Learned estimates of DFT results (not first-principles results).

With ML-DFT-HSE06, we obtain for ZnMoF5 [C2/c] a reflectivity below the band gap of 0.0438.

With ML-vdW-DF3-opt2, we obtain for GaGeAsSe [P-6m2, No. 187] a net spin moment of 0.000 Bohr magnetons per atom.

With ML-DFT-r2SCAN, we obtain for YHfRh4Al2 [P4/mbm, No. 127] (remark: probably metallic, and in good metals electrons carry most of the heat) a minimum lattice contribution to the thermal conductivity of 0.89 W/mK.

Calculations on DyMgSbSe [R-3m, No. 166] (absolute temperature 300 K) with ML-r2SCAN+rVV10 yield a median MFP of heat-carrying phonons of 29.5 nm.